Throughout this document, values are a machine-learned model's estimates of what the named functional would produce, not calculations or measurements. Some random noise has been added.

This section concerns Os(0001) deposited over a sheet density of 1.0e15 N atoms per cm² on W-ended tungsten carbide-type WC(0001) (remark: not checked against measurements), whose relaxed work of separation (cost per unit area of detaching the film, with the impurity on the more favourable face) in ML-estimated r2SCAN is about 2.9 J/m².
System: the Nb adatom adjacent to Ca at a site normally held by Mo in monolayer MoSe2; functional: ML-estimated HSE06; binding energy (separated minus paired, all defects neutral): about 2.2 eV.
The table lists the ML-estimated r2SCAN relaxed work of separation (impurity left on the energetically preferred surface) for the Sn(100)/rutile-type SnO2(101) interface after the addition of 6.4 atoms of C per square nanometre (remark: not checked against measurements) as about 0.0 J/m².
For VN on Si(111) with In substituting for Si at the interface (remark: an idealized interface), the ML-estimated r2SCAN minimum segregation energy (interface minus semiconductor interior, at the most favourable site) is -0.7 eV.
Note on an interstitial F atom located at the Si(110)/Sr boundary (remark: an idealized interface): bulk-to-interface transfer energy (dopant energy at the best interface site minus that in the semiconductor) with ML-estimated r2SCAN is -4.32 eV.
For reference, the ML-estimated r2SCAN relaxed work of separation for CuPd(110) on WO2(100) (tugarinovite structure) with 1.4e15 P atoms per square centimetre trapped beneath the film (remark: not checked against measurements) is about 1.1 J/m².
We report the ML-estimated HSE06 association energy (energy released on pairing, with all species neutral) for SrTiO3 containing a single Al interstitial and an extra Sc atom between lattice sites as nearest neighbours as about -0.3 eV.
Q: What is the ML-estimated HSE06 defect-pair binding energy for SrTiO3 containing P occupying one Sr site and an interstitial Fe atom as nearest neighbours (remark: all defects neutral)? A: 2.8 eV.
Evaluating the defect-defect binding energy for the nearest-neighbour configuration of the Ag-on-Zn substitution and the H-on-S substitution in zinc-blende ZnS (remark: all defects neutral) with ML-estimated HSE06 gives 1.9 eV.
Within the ML-estimated r2SCAN approximation, the relaxed work of adhesion for the Cd(0001)/B-ended ScB2(11-21) (aluminium diboride structure) interface with 8.4e14 atoms/cm² of C (remark: not checked against measurements) takes the value 0.1 J/m².
Property: film-substrate work of separation (including relaxation, with the impurity remaining on the surface where it is more stable); system: Al(111)/ε-TaN-type TaN(11-20) with F at an areal density of 5.4 nm^-2 between film and substrate (remark: not checked against measurements); ML-estimated r2SCAN value: 1.4 J/m2.
Evaluating the solute segregation energy (energy with the dopant at its preferred interface site less that with it in the semiconductor) for the O_i defect in the interfacial region of NbN/Si(001) (remark: an idealized interface) with ML-estimated r2SCAN gives -1.4 eV.
As for the In(101)/rock salt-type NaF(001) boundary decorated with H at 0.25 monolayer coverage (remark: this method failed a lab check: a work of adhesion's change between two substrates), the work of adhesion (energy per area to part the interface into relaxed surfaces, leaving the impurity where the energy is lower) with ML-estimated r2SCAN+rVV10 comes out at 0.3 J/m².
For a single Fe interstitial at the Pt2Sn3 (relaxed from COD 1522860)/Si(111) interface (remark: an idealized interface), we find the ML-estimated r2SCAN segregation energy per atom (most stable interface position minus a position inside the semiconductor) to be -1.1 eV.
The short answer is that the ML-estimated HSE06 pair dissociation energy (energy needed to split the neutral pair into isolated neutral defects) for the first-neighbour pair formed by Ag at an interstitial site and a single Sn atom replacing Y in bixbyite Y2O3 is 0.30 eV.
